Surrogate-model predictions

Calculations on one Pd atom in place of a host Si atom next to C substituting for Si in silicon with estimated HSE06 yield a charge-conserving binding energy for C_Si(0) + Pd_Si(-1) → C_Si–Pd_Si(-1) of 0.52 eV.

With ML-predicted HSE06, we obtain for the 1NN complex of Cd substituting for Si with the Fe_Si substitutional defect in orthorhombic Si2N2O a binding energy, neutral complex from neutral partners of 0.78 eV.

With ML-estimated r2SCAN, we obtain for W migration by the interstitial mechanism in GeO2 [P42/mnm] (rutile, charge +2) a long-range migration barrier of 1.81 eV.

Calculations on S on P's site next to interstitial Co in cubic InP [F-43m] with ML-predicted HSE06 (remark: shallow levels aren't counted) yield a ε(+2/0) referenced to the valence band edge of 1.34 eV.

With ML-predicted HSE06, we obtain for diffusing I interstitials with charge +1 in bulk 2H-WSe2 a hopping barrier for long-range diffusion of 1.35 eV.

Calculations on a nearest-neighbor pair of P at an O site and F replacing an O atom in hexagonal La2O3 [P-3m1] with ML-HSE06 yield a pair binding energy (F_O(-1) + P_O(-1) → F_O–P_O(-2)) of 0.37 eV.

Calculations on a single Ca atom replacing Al immediately neighbouring P substituting for N in wurtzite AlN with ML-estimated HSE06 yield a Fermi-level-dependent binding energy at mid-gap of -0.34 eV.

Calculations on a nearest-neighbor pair of Si substituting for Ce and a C atom occupying an O site in cubic CeO2 with surrogate HSE06 (remark: shallow levels aren't counted) yield a distance of the +4/+2 level below the conduction band of 1.17 eV.